Estimates, from a fitted model

Table. ML-estimated bulk modulus [gigapascals].
Na4Nb24: 130
TiSi4: 130
Ba3SrZn3BrCl13: 30
Sr2NiS3O9: 51
BiSF9: 16
Er0.04Ho1.96PdO4: 160
SiCu: 120
CsBaPO4: 47
Br5V (space group Pbcm, #57): 10
Ag4S5Te (space group C2/c): 44
EuN4O7: 25
Be3Zn2FeH12: 36
Sm2Sn1.5Ge0.5O7: 190
CaIr3Ti4S12: 100
Fe1.3Mg0.7SiO4: 140
Ca2.99Mg0.01Fe1.9Y0.1Si3O12: 160
W9S: 300
Zr2SbC (space group P63/mmc, #194): 140
Cs6GeTe2H6: 11
SmCuO3: 160
Co2AlC: 210
Ca0.85Ni0.15F2: 90
NaCa2ReO6: 100
Mn3Sc2Si3O12: 150